ML estimates for materials that may not exist (not first-principles results)

ML-r2SCAN gives amorphous Si31.1Al7.3O38.8N22.8 (remark: a learned potential made the glass) a predicted band gap including tail states of 3.76 eV.
ML-r2SCAN gives amorphous As46Al45La9 oxynitride with 11% N (remark: a learned potential made the glass) a predicted band gap including tail states of 3.12 eV.
ML-HSE06 gives amorphous Te-Sb (23 at.% Sb, balance Te) (remark: a learned potential made the glass) a predicted band gap excluding tail states of 1.06 eV.
ML-HSE06 gives amorphous Si20La13.5Y5O49.2N12.3 (remark: a learned potential made the glass) a predicted band gap including tail states of 4.53 eV.
ML-r²SCAN+D3 predicts that amorphous Te-Si-As (34 at.% Si and 16 at.% As, balance Te) (remark: a learned potential made the glass) has a predicted band gap excluding tail states of 1.31 eV.
ML-r2SCAN predicts that amorphous magnesium aluminum titanium oxide (Mg0.49Al0.41Ti0.1O1.305) (remark: a learned potential made the glass) has a predicted band gap including tail states of 3.44 eV.
ML-HSE06 predicts that amorphous Si25.7Ti11O43N20.3 (remark: a learned potential made the glass) has a predicted band gap including tail states of 3.03 eV.
ML-HSE06 gives amorphous Te-As-Se-Si (37 at.% As, 15 at.% Se and 10 at.% Si, balance Te) (remark: a learned potential made the glass) a predicted band gap excluding tail states of 1.67 eV.
ML-HSE06 gives amorphous (Ga0.85Al0.15)2O3 (remark: a learned potential made the glass) a predicted band gap including tail states of 4.20 eV.
ML-r2SCAN predicts that amorphous aluminum magnesium silicon oxide (Al0.66Mg0.25Si0.09O1.42) (remark: a learned potential made the glass) has a predicted band gap including tail states of 3.96 eV.
ML-HSE06 gives amorphous Ni49As40Ta11 oxide (remark: a learned potential made the glass) a predicted band gap including tail states of 4.39 eV.
ML-HSE06 predicts that amorphous aluminum silicon lanthanum oxide (Al0.51Si0.35La0.14O1.675) (remark: a learned potential made the glass) has a predicted band gap including tail states of 5.55 eV.
ML-r²SCAN+D3 gives amorphous Ge25Si15Se50Te10 (remark: a learned potential made the glass) a predicted band gap excluding tail states of 1.66 eV.
ML-r2SCAN predicts that amorphous Si19.4Ti18O38.2N24.4 (remark: a learned potential made the glass) has a predicted band gap including tail states of 1.91 eV.
ML-r²SCAN+D3 predicts that amorphous S-As (23 at.% As, balance S) (remark: a learned potential made the glass) has a predicted band gap excluding tail states of 2.20 eV.
ML-HSE06 predicts that amorphous aluminum scandium germanium oxide (Al0.49Sc0.25Ge0.26O1.63) (remark: a learned potential made the glass) has a predicted band gap including tail states of 5.07 eV.
ML-r2SCAN predicts that amorphous S80La20 oxide (remark: a learned potential made the glass) has a predicted band gap including tail states of 4.11 eV.
ML-r²SCAN+D3 predicts that amorphous Te-As-Si (27 at.% As and 20 at.% Si, balance Te) (remark: a learned potential made the glass) has a predicted band gap excluding tail states of 1.21 eV.
ML-HSE06 predicts that amorphous Si45Al34Y21 oxide (remark: a learned potential made the glass) has a predicted band gap including tail states of 5.70 eV.
ML-r2SCAN gives amorphous Si20.3Sc20.3O35.6N23.7 (remark: a learned potential made the glass) a predicted band gap including tail states of 3.07 eV.
ML-r2SCAN gives amorphous As56Y44 oxynitride with 29% N (remark: a learned potential made the glass) a predicted band gap including tail states of 2.90 eV.
ML-r²SCAN+D3 predicts that amorphous Si-Sb-As (29 at.% Sb and 10 at.% As, balance Si) (remark: a learned potential made the glass) has a predicted band gap excluding tail states of 1.41 eV.
ML-HSE06 predicts that amorphous Y-Si-O (cation ratio Y:Si = 79:21) (remark: a learned potential made the glass) has a predicted band gap including tail states of 5.19 eV.
ML-r2SCAN gives amorphous aluminum lanthanum silicon yttrium oxide (Al0.58La0.16Si0.16Y0.1O1.58) (remark: a learned potential made the glass) a predicted band gap including tail states of 4.29 eV.
ML-HSE06 gives amorphous Si35S65 (remark: a learned potential made the glass) a predicted band gap excluding tail states of 3.77 eV.
ML-HSE06 predicts that amorphous Mg56Sb35La9 oxide (remark: a learned potential made the glass) has a predicted band gap including tail states of 4.21 eV.
ML-r²SCAN+D3 predicts that amorphous Te-Ge-Se (26 at.% Ge and 16 at.% Se, balance Te) (remark: a learned potential made the glass) has a predicted band gap excluding tail states of 1.04 eV.
ML-r2SCAN gives amorphous Si33.7La2.1O51.3N12.8 (remark: a learned potential made the glass) a predicted band gap including tail states of 3.56 eV.
ML-r2SCAN gives amorphous Si-Sr-O (cation ratio Si:Sr = 83:17) (remark: a learned potential made the glass) a predicted band gap including tail states of 4.37 eV.
ML-HSE06 predicts that amorphous aluminum silicon titanium oxide (Al0.67Si0.25Ti0.08O1.665) (remark: a learned potential made the glass) has a predicted band gap including tail states of 4.55 eV.
ML-HSE06 gives amorphous Se-S-Ge-As (30 at.% S, 11 at.% Ge and 11 at.% As, balance Se) (remark: a learned potential made the glass) a predicted band gap excluding tail states of 2.54 eV.
ML-r2SCAN gives amorphous Si34.7Sc1.8O46.4N17.1 (remark: a learned potential made the glass) a predicted band gap including tail states of 3.39 eV.